Estimates from a network trained on simulations for materials that may not exist.

Task: estimate the ML-DFT-r2SCAN result for a (010)-oriented Ag21 Li7 Ta49 Zn3 surface (#8).
Answer: work function 3.92 eV